Values estimated by a neural network for known or invented materials (not calculations)

We ran ML-r²SCAN on SrZnPdF6 (space group P312) (at 300 K) and found that its κ$_{L}$ (isotopically pure) is 2.8 W/m·K.

We ran ML-r²SCAN on Ga$_{2}$GeTe (space group I$\bar{4}$2d) and found that its isotopically pure average lattice thermal conductivity at 300 K (r2SCAN, BTE) is 11 W/m·K.

When Ra$_{3}$As$_{2}$ (space group P$\bar{3}$m1) (at 300 K) is calculated with ML-r2SCAN+rVV10, the κ$_{L}$ (isotopically pure) is 1.1 W/m·K.

When MgZnGeP4 (space group C2221) (temperature: 300) is calculated with ML-r²SCAN, the isotopically pure average lattice thermal conductivity at 300 K (r2SCAN, BTE) is 10 W/m·K.

When Ca$_{2}$Te$_{3}$ (space group C2/c) (at 300 K) is calculated with ML-r2SCAN+rVV10, the κ$_{L}$ (isotopically pure) is 1.6 W/m·K.

We ran ML-r²SCAN on chalcopyrite silver aluminum telluride and found that its isotopically pure average lattice thermal conductivity at 300 K (r2SCAN, BTE) is 1.6 W/m·K.

We ran ML-r²SCAN on Ag3VO6 (space group Cmc21) (at 300 K) and found that its κ$_{L}$ (isotopically pure) is 1.2 W/m·K.

We ran ML-r2SCAN+rVV10 on KCaAsTe$_{3}$ (space group P2$_{1}$/c) (at 300 K) and found that its κ$_{L}$ (isotopically pure) is 0.6 W/m·K.

We ran ML-r²SCAN on ordered Sc$_{0.5}$In$_{0.5}$N (space group Pmc2$_{1}$) (at 300 K) and found that its κ$_{L}$ (isotopically pure) is 48 W/m·K.

We ran ML-r2SCAN+rVV10 on Ca$_{11}$GaH$_{16}$N$_{5}$ (space group Pm) (at 300 K) and found that its κ$_{L}$ (isotopically pure) is 2.5 W/m·K.

We ran ML-r²SCAN on Ag$_{2}$InGaTe$_{2}$Se$_{2}$ (space group C2) (temperature: 300) and found that its isotopically pure average lattice thermal conductivity at 300 K (r2SCAN, BTE) is 0.7 W/m·K.

When MgAl$_{2}$GeN$_{4}$ (space group I$\bar{4}$2m) is calculated with ML-r2SCAN+rVV10, the isotopically pure average lattice thermal conductivity at 300 K (r2SCAN, BTE) is 106 W/m·K.